Machine-learning estimates (not simulated directly):

compound & space group & theory & remark & estimated VBM–CBM gap [eV] \\
\hline
Na5Al(PO4)2F2 & P-3, No. 147 & ML-HSE06 & - & 6.93 \\
manganese metasilicate (MnSiO3) & C2/c, No. 15 & ML-HSE06 & - & 4.20 \\
Sc8Cd3MoV12 & P1, No. 1 & ML-HSE06 & - & 0.00 \\
Sn9S2 & C2, No. 5 & ML-HSE06 & - & 0.12 \\
Ba2MnC2O7 & P-421m, No. 113 & ML-HSE06 & - & 4.98 \\
AlIn3Br8F4 & Pbcn & ML-HSE06 & - & 3.30 \\
Hf6ZnCu2C2N4 & Pm, No. 6 & ML-HSE06 & - & 0.00 \\
Pd3Se8 & R-3, No. 148 & ML-HSE06 & - & 0.00 \\
La7ZrSc2Nb6O24 & P-3m1, No. 164 & ML-HSE06 & - & 0.76 \\
Be2Bi2TeSe7 & P21/m, No. 11 & ML-HSE06 & - & 1.26 \\
Pt5Se8 & F-43m, No. 216 & ML-HSE06 & - & 0.00 \\
La7LuInAl7O24 & P1, No. 1 & ML-HSE06 & - & 5.74 \\
MnGeO4 & P2/c, No. 13 & an ML model of an optimally tuned hybrid with spin-orbit coupling & - & 2.98 \\
K5Bi2Ir3F30 & R-3, No. 148 & ML-DD-r2SCANH & - & 4.29 \\
ZnSnSO6 & P42nm, No. 102 & ML-G0W0 with spin-orbit coupling & - & 3.97 \\
Bi2TiO5 & Cm, No. 8 & ML-HSE06 & - & 3.46 \\
Ca3CdCl8 & R-3m, No. 166 & ML-HSE06 & - & 5.37 \\
Pb4GdSb3O13 & R3m, No. 160 & ML-DD-r2SCANH with spin-orbit coupling & - & 3.12 \\
PrBiHf2O7 & Ima2, No. 46 & ML-GW (G0W0@r2SCAN) & 4f levels left out & 5.04 \\
Ba5Sr2Al6Ag2O17 & Cc, No. 9 & ML-HSE06 & - & 4.07 \\
Na2Te & P63/mmc & ML-evGW0 & - & 3.40 \\
Ca7LaPu2S10 & Cmmm, No. 65 & ML-HSE06 & - & 0.00 \\
Zn2Sn3S8 & Pc, No. 7 & ML-HSE06 & - & 1.92 \\
Na5Sm4Si4O16F & I-4, No. 82 & ML-HSE06 & 4f levels left out & 6.45 \\